Calculated results with some random noise added

O substituting for As beside Mg replacing a Ga atom in zinc-blende GaAs (F-43m) was studied in approximate HSE06, where its pair binding energy for a Fermi level at the valence band's top equals 1.27 eV.
Ti on Al's site next to Zn on Al's site in alpha-Al2O3 was studied in approximate HSE06, where its binding energy (positive if they attract) (Ti_Al(+1) + Zn_Al(+1) → Ti_Al–Zn_Al(+2)) equals -0.56 eV.
Within approximate HSE06, Zn on Si's site next to Zn on Si's site in diamond cubic Si (Fd-3m) is found to have a binding energy with pair and constituents neutral of 1.85 eV.
A P vacancy beside Cd in place of one Ga atom in zinc-blende GaP was studied in approximate HSE06 (remark: v_P(-3) can rearrange into a lower defect; v_P can rearrange into a lower defect; a lower state of v_P(-3) may be missing), where its binding energy evaluated at the conduction band's bottom equals 0.02 eV.
A complex of arsenic at a silicon site and a fluorine atom at an interstitial site in α-quartz SiO2 was studied in approximate HSE06 (remark: F_i can rearrange into a lower defect), where its binding energy of the pair in charge state +1 equals -0.33 eV.
A single C vacancy and P at a site normally held by Si on neighbouring sites in 3C-SiC was studied in approximate HSE06, where its binding energy of the pair in charge state +1 equals 0.78 eV.
One Mg atom in place of a host Al atom immediately neighbouring Ca occupying one Al site in wurtzite AlN was studied in approximate HSE06, where its energy released by the reaction Ca_Al(+1) + Mg_Al(0) → Ca_Al–Mg_Al(+1) equals 0.52 eV.
One Cl atom in place of a host Te atom as a nearest neighbour of Cl occupying one Te site in zinc-blende CdTe (F-43m) was studied in approximate HSE06 (remark: the host may rearrange around Cl_Te–Cl_Te(0)), where its binding energy for all-neutral constituents equals 0.52 eV.
A complex of an Al atom occupying a Zr site and C in place of one O atom in monoclinic ZrO2 was studied in approximate HSE06, where its binding energy (positive if they attract) (Al_Zr(-1) + C_O(+3) → Al_Zr–C_O(+2)) equals 2.92 eV.
The Ga vacancy with one Cd atom in place of a host Ga atom as its nearest neighbour in wurtzite GaN was studied in approximate HSE06 (remark: Cd_Ga–v_Ga(+2) can rearrange into a lower defect; the host may rearrange around Cd_Ga–v_Ga(+2); Cd_Ga–v_Ga can rearrange into a lower defect), where its energy gain upon Cd_Ga(+1) + v_Ga(+1) → Cd_Ga–v_Ga(+2) equals 2.18 eV.
A complex of a Cl_S substitution and a H_i interstitial in zinc-blende ZnS was studied in approximate HSE06, where its neutral complex dissociation energy equals 2.67 eV.
Within approximate HSE06, F on O's site next to Mo on In's site in bixbyite In2O3 (Ia-3) is found to have a charge-conserving binding energy for F_O(+1) + Mo_In(+2) → F_O–Mo_In(+3) of -0.59 eV.